A machine-learned model estimated all of the following values to approximate the stated functional; they are not calculations or measurements. Some random noise has been added.

For Br on Ge's site next to Mg on Ge's site in diamond-cubic Ge (Fd-3m), ML-predicted HSE gives the E_bind for neutral defects (energy released on pairing) as 2.5 eV.
For a monovacancy with one Te substituted in its first shell in diamond-cubic Ge (Fd-3m) after capturing interstitial Na, we find the ML-predicted HSE trapping energy (energy released when the neutral cluster binds one more neutral interstitial) to be about 1.1 eV.
If ML-predicted HSE is used for the Al-Mn pair (Al$_{Ge}$–Mn$_{i}$) in α-germanium, the resulting binding energy (positive if they attract) (between neutral defects) is 1.5 eV.
For the H interstitial attached to the vacancy-centred Mg2V cluster in silicon-I (remark: all defects neutral), the binding energy of the added interstitial at the ML-predicted HSE level of theory is 2.15 eV.
Our ML-predicted HSE estimate of the binding energy Eb (positive means attraction) for neutral pair from neutral constituents for a magnesium substitutional next to palladium at an interstitial site in diamond-cubic germanium (Fd-3m, cubic) is about 1.6 eV.
For reference, the ML-predicted HSE binding energy (positive if they attract) (between neutral defects) for a vacancy–sodium defect pair (VSi–NaSi) in silicon-I is 2.9 eV.
The ML-predicted HSE prediction for the pairing energy (> 0 is attractive) for neutral defects of the Ga_Si–Sr_Si complex in Si is 1.0 eV.
For an extra Pd atom between lattice sites held at a complex of one vacancy and one Sn on adjoining lattice sites in diamond cubic elemental silicon (Fd-3m, No. 227), ML-predicted HSE gives the trapping energy (energy released when the neutral cluster binds one more neutral interstitial) as about 3.6 eV.
Question: For one Ti atom in an interstitial position added to a vacant site bordered by three Sb in substitutional positions in α-Ge, what is the incremental binding energy (separate cluster and interstitial minus the combined complex, all neutral) in ML-predicted HSE? Answer: 1.8 eV.
Going by ML-predicted HSE, the binding energy Eb (neutral defects, positive = bound) for the Fe–La complex (Feᵢ–La_Ge) in zinc-blende SiGe (chemically ordered alloy) should be 2.1 eV.
Entry for Pd on Ge's site next to Y on Ge's site in zinc-blende SiGe (F-43m, an ordered alloy): ML-predicted HSE binding energy of the complex (neutral defects, positive if bound) = 1.3 eV.
As for the (Fe$_\text{i}$–Al$_\text{i}$) defect complex in zinc-blende SiGe (#216, ordered alloy phase), the binding energy of the complex (> 0 is attractive) for neutral defects with ML-predicted HSE comes out at 1.4 eV.
Entry for a dopant-vacancy complex of composition Sb3V in Si-I with the Nb interstitial attached (remark: all defects neutral): ML-predicted HSE interstitial trapping energy = about 2.0 eV.
The ML-predicted HSE data give the E<sub>bind</sub> for neutral defects (energy cost of separating the pair) for the complex formed by a Ru atom occupying a Si lattice site and a Zn atom occupying a Ge lattice site in zinc-blende SiGe (ordered alloy) as 0.3 eV.
With the ML-predicted HSE functional, the incremental binding energy (separate cluster and interstitial minus the combined complex, all neutral) for a complex of one vacancy and three P on adjoining lattice sites in elemental silicon after capturing interstitial Ni works out to about 3.52 eV.
